A fitted model's guesses for materials that may not exist:

CuCeBaS3 (space group #63) was studied in ML-r2SCAN+rVV10, where its energy offset of the second conduction band from the first equals 0.38 eV.
SnCa2Se4 (space group #40) was studied in ML-r2SCAN+rVV10, where its energy offset of the second conduction band from the first equals 0.37 eV.
Ti3K4Se14 (space group #15) was studied in ML-r²SCAN, where its energy offset of the second conduction band from the first equals 0.00 eV.
SrRuH8 (space group I4mm) was studied in ML-r²SCAN, where its energy offset of the second conduction band from the first equals 1.98 eV.
Within ML-r2SCAN+rVV10, DyLi5C6SN2O4 (space group #8) is found to have an energy offset of the second conduction band from the first of 0.31 eV.
CoTlS2 (space group #194) was studied in ML-r²SCAN, where its energy offset of the second conduction band from the first equals 0.40 eV.
NaSnH (space group P21/m) was studied in ML-r2SCAN+rVV10, where its energy offset of the second conduction band from the first equals 0.83 eV.
SnHgAg2Se3S (space group #8) was studied in ML-r2SCAN+rVV10, where its energy offset of the second conduction band from the first equals 2.18 eV.
PaTl2Cl8 (space group #12) was studied in ML-r2SCAN+rVV10, where its energy offset of the second conduction band from the first equals 0.20 eV.
Na2Mo3O12Se (space group #14) was studied in ML-r²SCAN, where its energy offset of the second conduction band from the first equals 0.00 eV.
Within ML-r2SCAN+rVV10, BiSr2BaLi3As2 (space group #38) is found to have an energy offset of the second conduction band from the first of 0.28 eV.
Within ML-r²SCAN, Ac2CN2S2 (space group #12) is found to have an energy offset of the second conduction band from the first of 0.50 eV.
Within ML-r²SCAN, Na3LiCe2S6 (space group C2/m) is found to have an energy offset of the second conduction band from the first of 0.02 eV.
SrNaSbSe3 (space group P21/m) was studied in ML-r2SCAN+rVV10, where its energy offset of the second conduction band from the first equals 0.44 eV.
Within ML-r2SCAN+rVV10, Mg2Ba2Sb3 (space group #12) is found to have an energy offset of the second conduction band from the first of 0.37 eV.
TaAg2RbO4 (space group #121) was studied in ML-r²SCAN, where its energy offset of the second conduction band from the first equals 3.06 eV.
SrBa3Ge2O8 (space group #164) was studied in ML-r²SCAN, where its energy offset of the second conduction band from the first equals 0.85 eV.
Within ML-r2SCAN+rVV10, CaNd2H2Pb3Br12 (space group #186) is found to have an energy offset of the second conduction band from the first of 0.00 eV.
Within ML-r²SCAN, IrAsS (space group #198) is found to have an energy offset of the second conduction band from the first of 0.24 eV.
Ti3BiN3H6O6 (space group #2) was studied in ML-r2SCAN+rVV10, where its energy offset of the second conduction band from the first equals 0.12 eV.
Within ML-r²SCAN, La2CaGeO6 (space group #146) is found to have an energy offset of the second conduction band from the first of 0.18 eV.
Within ML-r²SCAN, BaInF7 (space group Pa-3) is found to have an energy offset of the second conduction band from the first of 0.02 eV.
Mo4ScCs5O16 (space group #15) was studied in ML-r²SCAN, where its energy offset of the second conduction band from the first equals 0.00 eV.
Within ML-r²SCAN, K8Tl3Ta2O6F9 (space group I4mm) is found to have an energy offset of the second conduction band from the first of 0.59 eV.